# Predictions of a model fitted to DFT for possibly hypothetical materials (not simulated directly)

| Compound | Method | Result |
|---|---|---|
| R-3m Bi2Te2S(0001)/P-3m1 MgI2(0001) interface | ML-r2SCAN+rVV10 with HSE06 band edges | valence band lineup (Bi2Te2S measured from MgI2) 1.42 eV |
| I-42d CuAlS2(110)/C2/c SnNb2O6(100) interface | ML-r2SCAN+rVV10 with HSE06 band edges | valence band lineup (CuAlS2 measured from SnNb2O6) 0.34 eV |
| P-3m1 CaO2H2(0001)/Fm-3m Li2Se(110) interface | ML-r2SCAN+rVV10 with HSE06 band edges | valence band lineup (CaO2H2 measured from Li2Se) -2.31 eV |
| Fm-3m NaF(100) on Cmc21 Si2N2O(110), fit 3 | ML-r2SCAN+rVV10 with HSE06 band edges | valence band lineup (NaF measured from Si2N2O) -3.14 eV |
| P-4m2 InGaP2(112) [zincblende (110)] on P42/mnm SnO2(100), fit 2 | ML-r2SCAN+rVV10 with HSE06 band edges | valence band lineup (InGaP2 measured from SnO2) 2.82 eV |
| P4/nmm CaHI(001)/P6_3/mmc InGaO3(0001) interface | ML-r2SCAN+rVV10 with HSE06 band edges | valence band lineup (CaHI measured from InGaO3) 1.47 eV |
| C2/c Ta2O5(100)/P3_121 GaPO4(0001) interface | ML-r2SCAN+rVV10 with HSE06 band edges | valence band lineup (Ta2O5 measured from GaPO4) 0.72 eV |
| P2_1/m ZrSe3(001)/P4_2/ncm AuBr(001) interface | ML-r2SCAN+rVV10 with HSE06 band edges | valence band lineup (ZrSe3 measured from AuBr) 0.07 eV |
| R3m BaTiO3(11-20)/Fddd BaAu2P4(001) interface | ML-r2SCAN+rVV10 with HSE06 band edges | valence band lineup (BaTiO3 measured from BaAu2P4) -2.98 eV |
| P6_3/mmc CuScO2(11-20)/Pnma MoO3(100) interface | ML-r2SCAN+rVV10 with HSE06 band edges | valence band lineup (CuScO2 measured from MoO3) 2.39 eV |
| P6/mmm Li3N(11-20)/Fm-3m MnSe(100) interface | ML-r2SCAN+rVV10 with HSE06 band edges | valence band lineup (Li3N measured from MnSe) -0.76 eV |
| P212121 GeF2(011) on I-42d CuInS2(110) | ML-r2SCAN+rVV10 with HSE06 band edges | valence band lineup (GeF2 measured from CuInS2) -1.79 eV |
| C2/m Ga4GeO8(20-1) on Fm-3m Na2O(111) | ML-r2SCAN+rVV10 with HSE06 band edges | valence band lineup (Ga4GeO8 measured from Na2O) -3.93 eV |
| P-4m2 InGaP2(100) [zincblende (110)]/Fm-3m CsF(100) interface | ML-r2SCAN+rVV10 with HSE06 band edges | valence band lineup (InGaP2 measured from CsF) 3.47 eV |
| Cmc2_1 Ag2GeS3(100)/I-42d CuInSe2(103) interface | ML-r2SCAN+rVV10 with HSE06 band edges | valence band lineup (Ag2GeS3 measured from CuInSe2) -0.68 eV |
| P4/nmm LaOCl(001) on Fm-3m ScN(100) | ML-r2SCAN+rVV10 with HSE06 band edges | valence band lineup (LaOCl measured from ScN) -3.98 eV |
| Fm-3m NaBr(110)/Fd-3m Si(110) interface, lattice match 4 | ML-r2SCAN+rVV10 with HSE06 band edges | valence band lineup (NaBr measured from Si) -3.27 eV |
| Fm-3m GeTe(100)/Pn-3m Cu2O(110) interface | ML-r2SCAN+rVV10 with HSE06 band edges | valence band lineup (GeTe measured from Cu2O) 0.83 eV |
| Fddd Ag2SO4(001)/F-43m InAs(110) interface | ML-r2SCAN+rVV10 with HSE06 band edges | valence band lineup (Ag2SO4 measured from InAs) -1.67 eV |
| P6_3mc CdSe(0001)A/R-3 ZnPtF6(01-12) interface | ML-r2SCAN+rVV10 with HSE06 band edges | valence band lineup (CdSe measured from ZnPtF6) 2.76 eV |
| Fm-3m KF(100)/Pna2_1 BiInO3(100) interface | ML-r2SCAN+rVV10 with HSE06 band edges | valence band lineup (KF measured from BiInO3) -2.64 eV |
| Fm-3m Na2O(110)/P4_2/nmc HfO2(001) interface | ML-r2SCAN+rVV10 with HSE06 band edges | valence band lineup (Na2O measured from HfO2) 0.85 eV |
| Immm CsS(011) on P42/mnm SnO2(100), fit 2 | ML-r2SCAN+rVV10 with HSE06 band edges | valence band lineup (CsS measured from SnO2) 3.13 eV |
| P-3m1 Ba3MgNb2O9(0001)/Fd-3m Ge(110) interface, lattice match 2 | ML-r2SCAN+rVV10 with HSE06 band edges | valence band lineup (Ba3MgNb2O9 measured from Ge) -2.66 eV |
| R-3m CuFeO2(01-12)/F-43m AlSb(111)B interface | ML-r2SCAN+rVV10 with HSE06 band edges | valence band lineup (CuFeO2 measured from AlSb) -0.95 eV |
| Cm AlGa3N4(010) [wurtzite (11-20)] on R-3 MgTiO3(0001) | ML-r2SCAN+rVV10 with HSE06 band edges | valence band lineup (AlGa3N4 measured from MgTiO3) 2.29 eV |
| Pa-3 SrN2O6(100)/I-42d ZnCN2(100) interface | ML-r2SCAN+rVV10 with HSE06 band edges | valence band lineup (SrN2O6 measured from ZnCN2) -2.40 eV |
| P4/nmm LaOCl(001)/P4_2/mnm TiO2(110) interface | ML-r2SCAN+rVV10 with HSE06 band edges | valence band lineup (LaOCl measured from TiO2) -0.07 eV |
| P4_2/mnm MgF2(110)/I4/m Ga2Te5(101) interface | ML-r2SCAN+rVV10 with HSE06 band edges | valence band lineup (MgF2 measured from Ga2Te5) -5.89 eV |
| I-42d AgInS2(103) on Pnma SrZrO3(010), fit 2 | ML-r2SCAN+rVV10 with HSE06 band edges | valence band lineup (AgInS2 measured from SrZrO3) 1.74 eV |
| I222 Ag2BaSnS4(001)/R-3m Sb2Te2Se(0001) interface | ML-r2SCAN+rVV10 with HSE06 band edges | valence band lineup (Ag2BaSnS4 measured from Sb2Te2Se) -0.28 eV |
| P-4m2 InGaAs2(100) [zincblende (110)]/P-4m2 InGaAs2(001) [zincblende (100)] interface | ML-r2SCAN+rVV10 with HSE06 band edges | valence band lineup (film measured from the substrate) -0.06 eV |